| crystal | symmetry | functional | resistivity ρ at 300 K [uOhm cm] |
|---|---|---|---|
| CaCuPt4 | Cmcm, No. 63 | ML-r²SCAN | 24 |